Formula & Space group & Functional & Solar energy absorption of an opaque layer [%] \\
\hline
YZr2Si & Cmcm & ML-r2SCAN & 45.9 \\